A fitted model's guesses

Formula; Space group; Case; Theory; Remark; Result
Co6Sr6Ra3Rb16O34; P1, no. 1; (10-1) facet, from the bulk band edges; ML-r2SCAN; -; IP 3.30 eV
HfSiO4–GaPb interface; -; -; ML-r2SCAN; a learned potential made the glass; unrelaxed W_sep 0.19 J/m^2
CrPt4Te4; I4/m, no. 87; (130) facet; ML-r2SCAN+rVV10; -; work function Φ 4.71 eV
Al-Ta-P-O glass (cation ratio Al:Ta:P = 46:33:21); -; -; ML-r2SCAN with HSE06's shift; "a learned potential made the glass; this method failed a lab check"; predicted optical gap E_opt from Tauc extrapolation 5.06 eV
InGa3B4O12; R-3, no. 148; at T = 300 K; ML-r2SCAN; -; isotopically pure lattice thermal conductivity 11.3 W m⁻¹ K⁻¹
RbH(100) [Fm-3m] deposited on AgAlS2(101) [I-42d]; -; -; ML-r2SCAN+rVV10 with HSE06 band edges; -; valence band offset ΔEv (positive if lower in AgAlS2) 0.96 eV
EuNiAtO6; P312; -; ML-HSE06; -; electronic dielectric constant 5.11
PdGaLuO5; C2/c, no. 15; (11-2) facet, from the bulk band edges; ML-r2SCAN; -; IP 6.44 eV